Estimated by a model fitted to DFT

| Formula | Theory | Remark | Work of separation [J/m²] |
|---|---|---|---|
| D0a TaNi3(001)/tetragonal ZrH2(112) interface | ML-predicted r2SCAN+rVV10 | - | 3.37 |
| fcc Al(110)/monoclinic Sr2Ru3O10(10-1) interface | ML-predicted r2SCAN+rVV10 | - | 4.33 |
| Pm-3m BaZrO3(100) on Pbca PdSe2(001) | ML-predicted r2SCAN+rVV10 | - | 0.66 |
| I4/mmm Pt2Si(100) on R-3m Cs2O(10-14) | ML-predicted r2SCAN+rVV10 | this method failed a lab check: work of separation | 0.93 |
| tetragonal SrGa4(112)/orthorhombic Cr3C2(001) interface | ML-predicted r2SCAN+rVV10 | - | 2.63 |
| NiAl(110) on CaMoO4(001) (scheelite structure) | ML-predicted r2SCAN+rVV10 | this method failed a lab check: a work of adhesion's change between two substrates | 0.8 |
| P-62m TaN(10-10) on I4/mcm Cr5B3(101) | ML-predicted r2SCAN+rVV10 | - | 4.88 |
| P63/mmc Ru(0001) on P6/mmm SrPd5(11-21) | ML-predicted r2SCAN+rVV10 | - | 3.53 |
| Pnma SrZrO3(001) on F-43m VFeSb(110) | ML-predicted r2SCAN+rVV10 | - | 2.17 |
| antiperovskite Ti3InN(100)/tetragonal KN3(001) interface | ML-predicted r2SCAN+rVV10 | this method failed a lab check: work of separation | 1.86 |
| rhombohedral HgIn(01-12)/rhombohedral NaNO3(10-11) interface | ML-predicted r2SCAN+rVV10 | this method failed a lab check: work of separation | 0.31 |
| orthorhombic RuB2(100)/orthorhombic Ag3Sn(021) interface | ML-predicted r2SCAN+rVV10 | - | 2.41 |
| I4/mcm Ta5Si3(110) on Fd-3m MgCu2(100) | ML-predicted r2SCAN+rVV10 | - | 3.65 |
| Li(110)/rutile-structured SnO2(100) stack | ML-predicted r2SCAN+rVV10 | this method failed a lab check: a work of adhesion's change between two substrates | 2.99 |
| monoclinic Y2MoO6(100)/kesterite Cu2ZnSnS4(100) interface | ML-predicted r2SCAN+rVV10 | - | 1.41 |
| I4/mmm In(101) on R-3m Ca2AsI(0001) | ML-predicted r2SCAN+rVV10 | this method failed a lab check: work of separation | 0.22 |
| orthorhombic Ti6Ge5(110)/marcasite-type NiSb2(010) interface | ML-predicted r2SCAN+rVV10 | - | 2.11 |
| hexagonal Mg(10-10)/tetragonal BiOI(001) interface | ML-predicted r2SCAN+rVV10 | this method failed a lab check: work of separation | 0.32 |
| cubic Cu3Au(100)/hexagonal MoC(10-11) interface | ML-predicted r2SCAN+rVV10 | - | 3.37 |
| hexagonal InN(11-20)/cubic Ge(110) interface | ML-predicted r2SCAN+rVV10 | - | 1.83 |
| orthorhombic CoB(110)/tetragonal SrMoO4(001) interface | ML-predicted r2SCAN+rVV10 | this method failed a lab check: work of separation | 1.06 |
| F-43m AlP(111)A on R-3m TlErS2(0001) | ML-predicted r2SCAN+rVV10 | - | 0.48 |
| Ni(001)/α-MoB-structured MoB(110) stack | ML-predicted r2SCAN+rVV10 | this method has passed no lab check, and failed one on pairs that react | 4.26 |
| Li(110)/Fe2P-structured Pd2Si(0001) stack | ML-predicted r2SCAN+rVV10 | this method has passed no lab check, and failed one on pairs that react | 2.31 |